Surrogate-model predictions

Task: estimate the surrogate r2SCAN+rVV10 result for B2 PrMg(100) on top of body-centered tetragonal In(101).
Answer: work of separation 1.96 J/m²

Task: estimate the surrogate r2SCAN+rVV10 result for Fddd BaAu2P4(001) on P-4m2 CdZnTe2(100) [zincblende (110)].
Answer: work of separation 0.63 J/m²

Q: What does surrogate r2SCAN+rVV10 give for monoclinic TaTe₂(20-1) on top of tetragonal Ba₂PbO₄(112) (remark: this method failed a lab check: work of separation)?
A: The work of separation is 0.41 J/m².

Task: estimate the surrogate r2SCAN+rVV10 result for tetragonal MnIr(110) on top of cubic K₂O(110) (remark: this method failed a lab check: work of separation).
Answer: work of separation 1.59 J/m²

Q: What does surrogate r2SCAN+rVV10 give for cubic YMg(110) on top of bcc V(110)?
A: The work of separation is 3.01 J/m².

Task: estimate the surrogate r2SCAN+rVV10 result for hexagonal TaSi₂(0001) on top of hexagonal Co(10-10).
Answer: work of separation 5.33 J/m²

Task: estimate the surrogate r2SCAN+rVV10 result for P63/mmc Cr2AlC(0001) on C2/m CuAl(10-1).
Answer: work of separation 4.03 J/m²

Q: What does surrogate r2SCAN+rVV10 give for Pm-3m TiRe(111) on Fm-3m Pd(110)?
A: The work of separation is 5.5 J/m².

Task: estimate the surrogate r2SCAN+rVV10 result for P6/mmm YB2(11-20) on Pm-3m KMgH3(100) (remark: this method failed a lab check: work of separation).
Answer: work of separation 0.95 J/m²

Q: What does surrogate r2SCAN+rVV10 give for cubic LuMg(110) on top of hexagonal LaGa₂(10-11)?
A: The work of separation is 2.13 J/m².

Task: estimate the surrogate r2SCAN+rVV10 result for P63/mmc Ti2GaC(0001) on I-42d CuAlTe2(103) (remark: this method failed a lab check: work of separation).
Answer: work of separation 2.82 J/m²

Q: What does surrogate r2SCAN+rVV10 give for orthorhombic NiGe(101) on top of α-MoGe₂(001)?
A: The work of separation is 3.12 J/m².

Task: estimate the surrogate r2SCAN+rVV10 result for cubic FeNi₃(110) on top of L12 HfIr₃(110).
Answer: work of separation 4.38 J/m²

Task: estimate the surrogate r2SCAN+rVV10 result for Pmmn Ag3Sn(021) on I41/amd Sn(100).
Answer: work of separation 1.17 J/m²

Q: What does surrogate r2SCAN+rVV10 give for cubic KTaO₃(110) on top of orthorhombic SrSnO₃(001)?
A: The work of separation is 3.02 J/m².

Q: What does surrogate r2SCAN+rVV10 give for rhombohedral PtTe(0001) on top of tetragonal FePt(001)?
A: The work of separation is 2.16 J/m².

Q: What does surrogate r2SCAN+rVV10 give for cubic Sr₃SnO(100) on top of tetragonal W₂B(101)?
A: The work of separation is 2.21 J/m².

Q: What does surrogate r2SCAN+rVV10 give for hexagonal Dy(10-10) on top of CsCl-type NdCd(111)?
A: The work of separation is 2.15 J/m².

Q: What does surrogate r2SCAN+rVV10 give for rhombohedral Ga₂O₃(01-12) on top of cubic SrMnO₃(110)?
A: The work of separation is 1.58 J/m².

Q: What does surrogate r2SCAN+rVV10 give for CsCl-type TmTl(110) on top of cubic SrSe(100) (remark: this method failed a lab check: work of separation)?
A: The work of separation is 0.78 J/m².

Task: estimate the surrogate r2SCAN+rVV10 result for orthorhombic PdGe(111) on top of trigonal HfTe₂(0001).
Answer: work of separation 0.9 J/m²

Q: What does surrogate r2SCAN+rVV10 give for cubic YPt₃(110) on top of rhombohedral Pd₂₀Te₇(01-12)?
A: The work of separation is 3.16 J/m².

Q: What does surrogate r2SCAN+rVV10 give for rhombohedral BaTiF₆(01-12) on top of rhombohedral LaSb₅O₁₂(10-14)?
A: The work of separation is 0.64 J/m².

Q: What does surrogate r2SCAN+rVV10 give for cubic NaF(100) on top of tetragonal CdZnTe₂(100) [zincblende (110)]?
A: The work of separation is 0.2 J/m².

Task: estimate the surrogate r2SCAN+rVV10 result for P63/mmc ZrNi3(10-11) on P42/mnm RuO2(110).
Answer: work of separation 4.14 J/m²

Task: estimate the surrogate r2SCAN+rVV10 result for orthorhombic Ca₂Sn(100) on top of HfO₂(001) [Pbca].
Answer: work of separation 1.28 J/m²

Q: What does surrogate r2SCAN+rVV10 give for cubic TiW(110) [bcc (110)] on top of antiperovskite K₃AuO(110) (remark: this method failed a lab check: work of separation)?
A: The work of separation is 1.45 J/m².

Q: What does surrogate r2SCAN+rVV10 give for hexagonal Zn(0001) on top of tetragonal TaTe₄(100)?
A: The work of separation is 0.49 J/m².

Task: estimate the surrogate r2SCAN+rVV10 result for P-6m2 WC(10-10) on P4/nmm LaSF(001) (remark: this method failed a lab check: work of separation).
Answer: work of separation 1.28 J/m²

Q: What does surrogate r2SCAN+rVV10 give for cubic GaSb(110) on top of rhombohedral KPrS₂(10-14)?
A: The work of separation is 0.4 J/m².

Task: estimate the surrogate r2SCAN+rVV10 result for cubic Mo₃Ge(110) on top of ferroelectric orthorhombic ZrO₂(110) (remark: this method failed a lab check: work of separation).
Answer: work of separation 2.46 J/m²

Task: estimate the surrogate r2SCAN+rVV10 result for hexagonal Hf(10-11) on top of orthorhombic Cu₃Sn(100).
Answer: work of separation 3.32 J/m²